Machine-learning estimates, not calculations

Calculations on a Re (10-10)/SnO (001) junction with ML-r2SCAN+rVV10 (remark: this method failed a lab check: work of separation) yield an ideal work of separation of 1.4 J m-2.
Calculations on P6/mmm LaCu2(0001) on F-43m InAs(111)A with ML-r2SCAN+rVV10 (remark: this method failed a lab check: work of separation) yield an ideal work of separation of 1.9 J m-2.
With ML-r2SCAN+rVV10, we obtain for a CsPbCl3 (100)/Nd2O2Se (01-11) junction an ideal work of separation of 0.6 J m-2.
With ML-r2SCAN+rVV10, we obtain for a MoP2 (010)/LaZn5 (11-21) junction an ideal work of separation of 2 J m-2.